This document contains no calculations or measurements, only machine-learned estimates of what each named method would give. Some random noise has been added.

The table lists the ML-HSE neutral-pair binding energy (positive when the pair is more stable than its separate neutral parts) for the 1NN complex of an extra H atom on the monolayer with one Ba atom in place of a host W atom in 1L tungsten disulfide as 1.91 eV.
For reference, the ML-HSE binding energy of the complex for neutral defects (isolated defects minus complex) for Ag on C's site next to W on C's site in C (Fd-3m) is 0.5 eV.
With exchange and correlation described by ML-HSE, the binding energy (positive if they attract) (between neutral defects) for a Na–Sb defect pair (Na$_{\mathrm{i}}$–Sb$_{\mathrm{Ti}}$) in tetragonal strontium titanium oxide is about 0.06 eV.
The value we adopt for the ML-HSE binding energy (positive if they attract) (between neutral defects) of a nearest-neighbor Ba<sub>Mo</sub>–Nb<sub>Mo</sub> pair in 2H-molybdenum(IV) sulfide is 0.4 eV.
The value we adopt for the ML-HSE association energy for neutral defects (energy released on pairing) of a complex of interstitial cobalt and an antimony-for-sulfur substitution (Co_i–Sb_S) in 2H-WS2 is 1.1 eV.
According to ML-HSE, the binding energy for neutral pair from neutral constituents (energy released on pairing) for a complex of Be at the Hf position and a Si monovacancy (Be_Hf–V_Si) in zircon-type HfSiO4 equals about 2.6 eV.
Modelling the Ni–Cl complex (Ni_i–Cl_i) in zinc-blende boron arsenide with ML-HSE, one finds that the binding energy (positive if they attract) (between neutral defects) is about 0.9 eV.
Here the association energy (positive if bound) for neutral pair from neutral constituents for the Nb–Bi complex (Nb_{i}–Bi_{As}) in zinc-blende AlAs (F-43m) is given by ML-HSE as 0.6 eV.
ML-HSE Eb (positive means attraction) for neutral pair from neutral constituents for As on Se's site next to C on Se's site in 2H-WSe2 (P63/mmc): 0.6 eV.
For a defect pair of the F interstitial and the Sc interstitial in tetragonal SnO, ML-HSE gives the Eb (isolated defects minus complex) for neutral defects as 1.3 eV.
We consider a vacancy of Ti next to interstitial Pd in tetragonal SrTiO3 (I4/mcm), for which the ML-HSE complex binding energy for neutral defects (> 0 is attractive) is 7.6 eV.
Estimated Eb (> 0 is attractive) for neutral pair from neutral constituents for a vacancy of Be next to Bi on Be's site in wurtzite BeO (P63mc) (ML-HSE): 7.5 eV.
For an added Co atom on top of the layer and an adsorbed Cr atom in adjacent positions in the 1L molybdenum ditelluride lattice, we find the ML-HSE pair binding strength (energy by which the neutral pair lies below its separate neutral constituents) to be 0.8 eV.
The ML-HSE functional places the association energy (positive if bound) for neutral defects for the Ti–Fe complex (Tiᵢ–Feᵢ) in cubic diamond (C) at 4.83 eV.
The ML-HSE binding energy (positive if they attract) (between neutral defects) for a missing oxygen atom complexed with zinc-site cadmium in wurtzite ZnO (P63mc, no. 186) is about 0.74 eV.
Note on H substituting for Se and a single Al adatom in adjacent positions in the 1L molybdenum diselenide lattice: association energy (energy released on pairing, with all species neutral) with ML-HSE is 1.2 eV.
Turning to the Al-F pair (Al<sub>i</sub>–F<sub>i</sub>) in α-stannous oxide (P4/nmm), the ML-HSE E<sub>b</sub> (neutral defects, positive if bound) amounts to about 0.7 eV.
